Rough figures, taken from calculations and perturbed at random.

If approximate DFT-HSE06 is used for diffusion of scandium-site iron via scandium vacancies in bixbyite Sc₂O₃ (-3 charge state, unpaired electrons: 5), the resulting highest transition-state energy among solute hops is about 1.64 eV.
According to approximate DFT-r2SCAN, the highest transition-state energy among solute hops for diffusion of tungsten-site chromium via tungsten vacancies in bcc W (remark: The final single points moved r2SCAN's barrier by +0.25 eV, so it depends on the k-points, or on which electronic state a run finds) equals 0.83 eV.
Note that the approximate DFT-r2SCAN highest transition-state energy among solute hops for diffusion of phosphorus-site arsenic via phosphorus vacancies in zinc-blende InP (-1 charge state) is 1.7 eV.
With the approximate DFT-r2SCAN functional, the highest transition-state energy among solute hops for N migration by the vacancy mechanism in BeO (P63mc, wurtzite, on O's site, paired with a vacancy of O, charge -1) (remark: At the highest saddle the closed shell isn't the lowest electronic state) works out to about 4.7 eV.
Evaluating the highest transition-state energy among solute hops for diffusion of nitrogen-site carbon via nitrogen vacancies in β-Si₃N₄ (neutral) (remark: In r2SCAN a form with the empty site further from the guest, or the host further rearranged, lies up to 0.4 eV below the lowest compact form; The program warned of excitonic_instability at the lowest form or on the highest hop, so an electronic state may not be the lowest; At the highest saddle the closed shell isn't the lowest electronic state) with approximate DFT-r2SCAN gives about 5.77 eV.
If you need the highest transition-state energy among solute hops for diffusion of zinc-site indium via zinc vacancies in zinc-blende ZnSe (-1 charge state), approximate DFT-HSE06 gives 1.3 eV.
In approximate DFT-r2SCAN, the highest transition-state energy among solute hops associated with C migration by the vacancy mechanism in ZrO2 (P21/c, monoclinic, on O's site, paired with a vacancy of O, charge 0) is about 2.23 eV.
At the approximate DFT-r2SCAN level, the highest transition-state energy among solute hops for diffusion of tungsten-site platinum via tungsten vacancies in bcc W is 1.06 eV.
Here the highest transition-state energy among solute hops for diffusion of copper-site zinc via copper vacancies in fcc Cu is given by approximate DFT-r2SCAN as 0.35 eV.
In the approximate DFT-HSE06 description of diffusion of calcium-site nickel via calcium vacancies in fluorite-type CaF₂ (-2 charge state, unpaired electrons: 2), the highest transition-state energy among solute hops is 1.5 eV.
The approximate DFT-r2SCAN number for the highest transition-state energy among solute hops of Zn migration by the vacancy mechanism in Al (Fm-3m, fcc, on Al's site, paired with a vacancy of Al) is 0.32 eV.
Our approximate DFT-HSE06 estimate of the highest transition-state energy among solute hops for diffusion of germanium-site indium via germanium vacancies in rutile GeO₂ (-5 charge state) (remark: The guest and the vacancy have formal charges of one sign, so they may repel, and be kept together only by the definition) is 2.23 eV.
Q: What is the approximate DFT-r2SCAN highest transition-state energy among solute hops for diffusion of oxygen-site fluorine via oxygen vacancies in β-Ga₂O₃ (+1 charge state)? A: about 3.20 eV.
For N migration by the vacancy mechanism in Y2O3 (Ia-3, bixbyite, on O's site, paired with a vacancy of O, charge -1) (remark: At the highest saddle the closed shell isn't the lowest electronic state), we find the approximate DFT-r2SCAN highest transition-state energy among solute hops to be 2.73 eV.
